Surrogate-model predictions for possibly hypothetical materials (not first-principles results).

When GaCu3Al6 (space group P3m1) is calculated with ML-r2SCAN, the density of states at the Fermi level with spin-orbit coupling is 0.251 per eV per atom.
When monoclinic TiMoSb$_{4}$ (space group Cm, monoclinic) is calculated with ML-r2SCAN, the density of states at the Fermi level with spin-orbit coupling is 0.090 per eV per atom.
When orthorhombic HfCoAl$_{3}$ (space group Pnma, orthorhombic) is calculated with ML-r2SCAN, the density of states at the Fermi level with spin-orbit coupling is 0.522 per eV per atom.
When LaY5Ag4 (space group P4/mmm) is calculated with ML-r2SCAN, the density of states at the Fermi level with spin-orbit coupling is 0.76 per eV per atom.
We ran ML-r2SCAN on Ho2ScGa8Fe2Co (space group P4/nmm) and found that its density of states at the Fermi level with spin-orbit coupling is 0.405 per eV per atom.
We ran ML-r²SCAN+rVV10 on monoclinic Rh$_{2}$InAs (space group P2$_{1}$/c, monoclinic) and found that its density of states at the Fermi level with spin-orbit coupling is 0.404 per eV per atom.
We ran ML-r2SCAN on AuPtAl4 (space group P4/mmm) and found that its density of states at the Fermi level with spin-orbit coupling is 0.348 per eV per atom.
We ran ML-r2SCAN on cubic Co$_{2}$RhSi (space group F$\bar{4}$3m, cubic) and found that its density of states at the Fermi level with spin-orbit coupling is 0.568 per eV per atom.
When monoclinic tin ditelluride (SnTe$_{2}$) (space group C2/m, monoclinic) is calculated with ML-r²SCAN+rVV10, the density of states at the Fermi level with spin-orbit coupling is 0.303 per eV per atom.
We ran ML-r2SCAN on Zr9Nb39Cu3B2Pt2 (space group C222) and found that its density of states at the Fermi level with spin-orbit coupling is 1.11 per eV per atom.
When cubic Mg$_{6}$CrS$_{8}$ (space group Fm$\bar{3}$m, cubic) is calculated with ML-r2SCAN, the density of states at the Fermi level with spin-orbit coupling is 0.518 per eV per atom.
When cubic MnFeCoPt (space group F$\bar{4}$3m, cubic) is calculated with ML-r2SCAN, the density of states at the Fermi level with spin-orbit coupling is 0.404 per eV per atom.